Rough figures, taken from calculations and perturbed at random.

The approximate DFT (r2SCAN) result for the formation energy of a vacancy of Al migration by the vacancy mechanism in Ni (Fm-3m, fcc, on Ni's site, paired with a vacancy of Ni) is about 1.71 eV.
If approximate DFT (r2SCAN) is used for diffusion of the Cr_Ni-V_Ni complex in fcc Ni (#225), the resulting formation energy of a vacancy is 1.7 eV.
The approximate DFT (r2SCAN) prediction for the formation energy of a vacancy of Sn migration by the vacancy mechanism in Ag (Fm-3m, fcc, on Ag's site, paired with a vacancy of Ag) is about 0.73 eV.
If approximate DFT (r2SCAN) is used for Cu migration by the vacancy mechanism in Ir (Fm-3m, fcc, on Ir's site, paired with a vacancy of Ir), the resulting formation energy of a vacancy is 1.55 eV.
The formation energy of a vacancy for diffusion of the Mn_Pt-V_Pt complex in fcc Pt (#225) (remark: In r2SCAN the guest polarises the host, so that the supercell has 16 Bohr magnetons at the lowest form, and 8 at the saddle), according to approximate DFT (r2SCAN), is 0.0 eV.
The approximate DFT (r2SCAN) value of the formation energy of a vacancy for diffusion of the Ni_Ta-V_Ta complex in bcc Ta (#229) is about 2.7 eV.
For a system consisting of diffusion of the Co_Au-V_Au complex in fcc Au (#225), the approximate DFT (r2SCAN) formation energy of a vacancy is about 0.43 eV.
Turning to Mn migration by the vacancy mechanism in Ti (P63/mmc, hcp, on Ti's site, paired with a vacancy of Ti), the approximate DFT (r2SCAN) formation energy of a vacancy amounts to 2.62 eV.
Within approximate DFT (r2SCAN), the formation energy of a vacancy for diffusion of the Mn_Pt-V_Pt complex in fcc Pt (#225) (remark: In r2SCAN the guest polarises the host, so that the supercell has 16 Bohr magnetons at the lowest form, and 8 at the saddle) comes to about 0.66 eV.
Question: For diffusion of the Re_Ta-V_Ta complex in bcc Ta (#229), what is the formation energy of a vacancy in approximate DFT (r2SCAN)? Answer: 3.22 eV.
Applied to diffusion of the Zr_Cu-V_Cu complex in fcc Cu (#225), approximate DFT (r2SCAN) gives the formation energy of a vacancy as about 1.06 eV.
The value we adopt for the approximate DFT (r2SCAN) formation energy of a vacancy of diffusion of the Pd_Cu-V_Cu complex in fcc Cu (#225) is about 1.0 eV.
In the approximate DFT (r2SCAN) description of diffusion of the Re_Ag-V_Ag complex in fcc Ag (#225) (remark: The lowest form has the vacancy as far from the guest as the definition allows, so they may repel, and be kept together only by the definition), the formation energy of a vacancy is about 0.5 eV.
If approximate DFT (r2SCAN) is used for diffusion of the Co_Cu-V_Cu complex in fcc Cu (#225), the resulting formation energy of a vacancy is about 1.30 eV.
Estimated formation energy of a vacancy for diffusion of the Ta_Ni-V_Ni complex in fcc Ni (#225) (approximate DFT (r2SCAN)): 1.56 eV.
For vacancy-mediated vanadium diffusion on the platinum sublattice in fcc Pt (#225) (remark: In r2SCAN the guest polarises the host, so that the supercell has 14 Bohr magnetons at the lowest form, and 4 at the saddle), we find the approximate DFT (r2SCAN) formation energy of a vacancy to be about 0.7 eV.
